Values estimated by a neural network for known or invented materials

Calculations on a neutral O monovacancy in monoclinic Ca2BeWO6 (space group P2_1/c, no. 14) (O-rich growth conditions) with ML-r²SCAN yield a formation energy of 6.08 eV.

With ML-r²SCAN, we obtain for a neutral O vacancy in Sr3Sc3Ge2SbO14 (space group P321) (O-rich) a formation energy of 3.73 eV.